Output of a DFT surrogate for possibly hypothetical materials

## tetragonal ZrO2(100)/tetragonal ZrO2(100) heterojunction, coincidence cell 3
ML-r2SCAN+rVV10 with HSE06 band edges results
valence band offset Ev(film) − Ev(substrate): 0.1 eV

## AgAlSe2(110)/TeO2(110) heterojunction
ML-r2SCAN+rVV10 with HSE06 band edges results
valence band offset Ev(film) − Ev(substrate): 1.2 eV

## P4/nmm SrHBr(001) on P21/c SrNb2O6(010)
ML-r2SCAN+rVV10 with HSE06 band edges results
valence band offset Ev(film) − Ev(substrate): 1.1 eV

## LaLuO3(100)/AgAlS2(101) heterojunction
ML-r2SCAN+rVV10 with HSE06 band edges results
valence band offset Ev(film) − Ev(substrate): -1.5 eV

## CaI2(0001)/AlGaAs2(001) [zincblende (100)] heterojunction
ML-r2SCAN+rVV10 with HSE06 band edges results
valence band offset Ev(film) − Ev(substrate): -2.3 eV

## Fm-3m NaCl(100) on Pnma PbBr2(001)
ML-r2SCAN+rVV10 with HSE06 band edges results
valence band offset Ev(film) − Ev(substrate): -1.0 eV

## MgS(100)/WSe2(0001) heterojunction
ML-r2SCAN+rVV10 with HSE06 band edges results
valence band offset Ev(film) − Ev(substrate): -0.8 eV

## P-1 Bi4O7(100) on Pn-3m Cu2O(110)
ML-r2SCAN+rVV10 with HSE06 band edges results
valence band offset Ev(film) − Ev(substrate): -0.9 eV